According to ML-r²SCAN+U, AgAuCuF6 (P-31c, #163) has an average electron effective mass of 5.9 mₑ.
At the ML-r²SCAN level, ClCs2H2O6P2Sc (P-3m1, #164) shows a bulk modulus of 28.7 GPa.
At the ML-r²SCAN level, AlN3Zr4 (Pm-3m, #221) shows an estimated bandgap of 0.00 eV.
According to ML-r²SCAN, HgLu4S2 (R-3m, #166) has a bulk modulus of 77 GPa.
According to ML-r²SCAN, Ge6Ni (P21, #4) has a G of 52 GPa.
At the ML-r²SCAN+rVV10 level, amorphous Nb89Ca11 oxide (remark: a learned potential made the glass) shows a Young's modulus of 66 GPa.
According to ML-r²SCAN, the (101) Pt2Sn3Zr surface (Pbcm, #57) has a surface energy per unit area of 1.02 J/m^2.
At the ML-r²SCAN level, O9Sb2Sr3Zn (P-3m1, #164) shows an estimated bandgap of 1.27 eV.
At the ML-r²SCAN level, the (10-14) surface of Zr4GaBiC2 (P-6m2) shows a surface energy per unit area of 1.63 J/m^2.
At the ML-r²SCAN+rVV10 level, Ga3Pd10 (P63/m, #176) shows an E_f of -0.45 eV/atom.
According to ML-r²SCAN, AlCuF6Zn (P-31c, #163) has an estimated bandgap of 1.08 eV.
According to ML-r²SCAN+rVV10 with HSE06 band edges, the single-layer arsenene/Cu3Au(111) interface (remark: this method failed a lab check) has a Schottky barrier height for electrons of 0.66 eV.
According to ML-r²SCAN, a neutral Pt vacancy in Pt2Sc3Y2 (Immm, #71) (at the Pt-rich extreme) has a defect formation enthalpy ΔHf of 3.58 eV.
At the ML-HSE level, a Gd dopant on an Ag site in AgAlSe2 (I-42d, #122) (remark: further charges may be stable; 4f levels left out) shows a (+/0) thermodynamic transition level above the valence band edge of 2.07 eV.
According to ML-r²SCAN+rVV10, the single-layer SnS2/Ta(110) interface has an unrelaxed W_sep of 8.39 J/m^2.
At the ML-r²SCAN+rVV10 level, Mg2SnS4 (C2/m) shows an E_f of -1.12 eV/atom.
According to ML-r²SCAN, FeTiY4 (P4/mmm, #123) has a bulk modulus of 48.4 GPa.
At the ML-r²SCAN level, As4SSe4 (C2/c, #15) shows an estimated bandgap of 1.15 eV.
According to ML-r²SCAN+rVV10, the (210) AgSe2 surface (Pa-3, #205) has a work function φ of 5.27 eV.
According to ML-r²SCAN+rVV10, CaLaSb4Y2 (P2/m, #10) has an estimated bandgap of 0.00 eV.
According to ML-r²SCAN+rVV10, the (100) BeMgTe2 surface (I-42d, #122) has a surface energy per unit area of 0.61 J/m^2.
According to ML-r²SCAN, HfReZn (P-62m, #189) has a resistivity ρ at 300 K of 58 μΩ-cm.
At the ML-r²SCAN+rVV10 with HSE06 band edges level, CaMg2N2(0001) grown on NdNbO4(110), coincidence cell 2 (remark: 4f levels left out) shows a hole barrier from CaMg2N2 into NdNbO4 of 2.89 eV.
According to ML-HSE, Br5Pa (C2/c, #15) has an electronic contribution to the dielectric constant of 3.72.
According to ML-HSE06 + SOC, the interface of Si0.84375Ge0.125Sn0.03125 with In0.625Ga0.375As grown on Si(110) (remark: this method failed a lab check) has a hole barrier from Si0.84375Ge0.125Sn0.03125 into In0.625Ga0.375As of -0.49 eV.
According to ML-r²SCAN, Co2NaNi3O10 (P2/m, #10) (remark: without LO-TO splitting) has a top zone-centre optical mode of 683 cm^-1.
At the ML-G0W0 with spin-orbit coupling level, C8H14N4O6P2 (R3m, #160) shows an estimated bandgap of 7.53 eV.
According to ML-r²SCAN+rVV10 with HSE06 band edges, the Ti(10-10)/CaHI(001) interface (remark: this method failed a lab check) has a Schottky barrier height for electrons of 0.61 eV.
At the ML-r²SCAN level, Ti5NbIn2 (I4/mmm) shows a bare plasma frequency ωpl of 2.53 eV.
According to ML-r²SCAN on a learned potential's paths, N migration by the vacancy mechanism in ScZr2N3 (P-3m1) (path: the easiest) has an activation energy for migration of 3.21 eV.
At the ML-r²SCAN+rVV10 level, the (310) Be2Te3Zn surface (Cmc21, #36) shows a surface energy per unit area of 0.48 J/m^2.
At the ML-HSE level, Ge4PbSi3 (I-42m, #121) shows an estimated bandgap of 0.45 eV.